ML-r²SCAN+rVV10 gives rubidium sodium cadmium sulfide (RbNaCdS₂) (I4̄m2, no. 119) a predicted energy gap including spin-orbit interaction of 2.1 eV.
ML-DFT (r2SCAN) gives Y2InAl2 (Cmmm) a figure of merit ρ_0λ of 20 ×10⁻¹⁶ Ω m².
ML-r²SCAN with HSE06 band edges gives a Sc atom occupying a Sr lattice site (ScSr) in Sr₂CuGaO₃S (P4/nmm, no. 129) (under the most favorable growth conditions for the defect) (remark: further charges may be stable) a defect formation energy at the valence band maximum (q = 0) of 3.2 eV.
ML-DFT (r2SCAN) gives zinc copper silicide (Zn₂Cu₂Si) (P6₃, no. 173) a vib. free energy (298 K) of -23 meV per atom.
ML-DFT (r2SCAN) predicts that zirconium gallium selenide (Zr₂GaSe) (R3̄m, no. 166) has an interband part of Im ε(ω) at a photon energy of 1.5 eV of 18.
ML-hybrid DFT (HSE06) predicts that silver scandium fluoride (Ag₃ScF₆) (P2₁/c, no. 14) has an electronic part of the polarisability (α_el) of 12 Å³ per formula unit.
ML-r²SCANh gives SnOF₂ (Pm, no. 6) a calculated density of 5.3 g/cm³.
ML-r²SCAN+rVV10 gives Mn₃IrRh₂Se₆I₃ (C2/m, no. 12) a ΔE to next CB (same spin) of 0.1 eV.
ML-r²SCAN+U predicts that lanthanum yttrium oxide (LaY₂O₅) (Pbam, no. 55) (evaluated at temperature T = 300 K) has a v_median of heat-carrying phonons of 3.0 km s⁻¹.
ML-DFT (r2SCAN) gives La₂RhSn intermetallic (P2₁/m, no. 11) an interband part of Im ε(ω) at a photon energy of 1 eV of 27.
ML-r²SCAN+rVV10 shifted to the HSE06 gap gives NbSbCl3O2F3 (P21) an ideal solar cell efficiency for a 0.5 μm thick absorber with direct absorption only of 0 %.
ML-r²SCAN+U shifted to the HSE06 gap predicts that calcium manganese oxide (Ca₃Mn₂O₆) (I4/mmm, no. 139) has a zero-frequency electronic refractive index of 2.1.